Values estimated by a neural network for possibly hypothetical materials (not simulated directly).

ML-r²SCAN gives CeY5TaN8 (space group Immm) a predicted E_gap of 0.70 eV.